amorphous W78La12Al10 oxide; ML-r2SCAN with HSE06's shift (remark: a learned potential made the glass; this method failed a lab check); estimated Tauc gap 4.2 eV